| formula | space group | case | method | remark | result |
|---|---|---|---|---|---|
| MnSc2CrO6 | Pnn2, orthorhombic | - | ML-r2SCAN+U+rVV10 | - | bulk modulus 189 GPa |
| Sr2MoO5 | Pnma | (001) surface, from the bulk band edges | ML-HSE06 | - | ionization energy 5.06 eV |
| AlSiN2 | P-3m1, trigonal | - | ML-r2SCAN | - | electronic permittivity by r2SCAN 4.59 |
| MnBe2P2 | P-3m1, trigonal | V_Be^{0}, Be-rich conditions | ML-r2SCAN | - | defect formation energy 0.68 eV |
| trigonal actinium oxide (0001)/monoclinic hafnium trisulfide (001) heterointerface | - | - | ML-r2SCAN+rVV10 with HSE06 band edges | - | valence offset (film less substrate) 0.66 eV |
| orthorhombic ScAlN2(010) [wurtzite (10-10)] grown on tetragonal niobium arsenide (001) | - | - | ML-r2SCAN+rVV10 | this method failed a lab check | work of separation 2.97 J/m² |
| Li in Cu at 900 K | - | - | ML-r2SCAN | - | free energy of segregation to grain boundaries -0.23 eV |
| Th3Se3S | P4mm, tetragonal | - | ML-r2SCAN+rVV10 | - | predicted band gap 0.00 eV |
| Cd3ZnTe4 | I-42m | Li on Cd's site | ML-r2SCAN+rVV10 with HSE06 band edges | further charges may be stable | transition level above valence band (0/-1) 0.04 eV |
| AcSbO3(1 1 -1) | P21/m, monoclinic | from the bulk band edges | ML-r2SCAN | - | ionization energy 5.11 eV |
| tantalum monoboride on top of cadmium telluride (001) | - | - | ML-r2SCAN with HSE06 band edges | this method failed a lab check | electron barrier 0.51 eV |
| Nb7Ni3Te15Se5 | P63/mmc, hexagonal | - | ML-r2SCAN+rVV10 | - | predicted band gap 0.00 eV |
| Mg5Au3(2 2 1) | Cmmm, orthorhombic | - | ML-r2SCAN+rVV10 | - | surface energy 1.01 J/m2 |
| Sn2Nb2O5 | C2/m | - | ML-r2SCAN | - | energy of formation -2.10 eV/atom |
| monoclinic lanthanum disilicate (011)/trigonal tin diselenide (0001) heterointerface | - | - | ML-r2SCAN+rVV10 with HSE06 band edges | - | valence offset (film less substrate) 0.00 eV |
| LiH5C3O4 | P21/c, monoclinic | - | ML-r2SCAN | - | static permittivity 4.02 |
| K14YNi2RhO12 | P21, monoclinic | O_i | ML-HSE06 | further charges may be stable | transition level above valence band (+1/0) 0.26 eV |
| Ti3V2O6 | C2/m, monoclinic | - | ML-HSE06 | - | electronic permittivity 7.42 |
| Ba2Au3InSb4 | P-4m2, tetragonal | - | ML-r2SCAN+rVV10 | - | shear modulus 18.5 GPa |
| CaTi0.75Ge0.25O3/SrHf0.5Sn0.5O3 heterojunction on Ba0.5Pb0.5Hf0.25Sn0.75O3(001) | - | - | an ML model of a dielectric-dependent hybrid + spin-orbit coupling | this method failed a lab check | hole barrier from the first layer into the second 0.84 eV |
| CaMo2O4(AsO4)2 | P21/c, monoclinic | - | ML-HSE06 | - | predicted band gap 4.30 eV |
| lanthanum gallate/K0.5Ag0.5TaO3 heterojunction on KTa0.25Nb0.75O3(001) | - | - | an ML model of a dielectric-dependent hybrid + spin-orbit coupling | this method failed a lab check | hole barrier from the first layer into the second -0.21 eV |
| Be13SnTe14 | P3m1, trigonal | - | ML-HSE06 with spin-orbit coupling where it matters, averaged at 300 K, over all directions | - | mean hole mass in HSE06 0.40 mₑ |
| niobium(110) bonded to C-terminated molybdenum monocarbide (0001) | - | - | ML-r2SCAN+rVV10 | this method failed a lab check | work of separation 6.59 J/m² |